At the ML-DFT-r2SCAN level, cubic SrMgNiH$_4$ in P2$_1$3 shows a largest longitudinal g of 21 mV m/N.